Machine-learning estimates, not calculations

Task: estimate the ML-estimated r2SCAN+rVV10 result for Fm-3m LiBr(100) on I4/mmm Na2HgO2(001).
Answer: work of separation per unit area 0.3 J/m2

Task: estimate the ML-estimated r2SCAN+rVV10 result for hcp Tl (0001) with a tetragonal Ta2Ni (101) overlayer.
Answer: work of separation per unit area 2.3 J/m2

Q: What does ML-estimated r2SCAN+rVV10 give for fluorite-type PtIn2 (111) with a cubic AuZn (100) overlayer?
A: The work of separation per unit area is 1.9 J/m2.

Q: What does ML-estimated r2SCAN+rVV10 give for tetragonal CuAl2 (110) with a fcc Au (111) overlayer?
A: The work of separation per unit area is 2.5 J/m2.